Machine-learning estimates, not calculations

[ML-HSE06] monoclinic HfO2, complex formed by substitutional sodium on the hafnium site and iron in an interstitial position: binding energy (Na_Hf′′′ + Fe_i^{•} -> (Na_Hf-Fe_i)′′, > 0 is attractive) = 1.49 eV
[ML-estimated HSE06] corundum (Al2O3), complex formed by substitutional boron on the aluminum site and substitutional beryllium on the aluminum site: binding energy (neutral pair from neutral constituents, > 0 is attractive) = 0.67 eV
[ML-HSE06] GaN, complex formed by substitutional sulfur on the nitrogen site and substitutional selenium on the nitrogen site: binding energy (Fermi energy at the conduction band edge, > 0 is attractive) = -0.46 eV
[estimated HSE06] 4H-SiC (space group P63mc), complex formed by substitutional silver on the carbon site and substitutional vanadium on the silicon site: binding energy (neutral pair from neutral constituents, > 0 is attractive) = 1.9 eV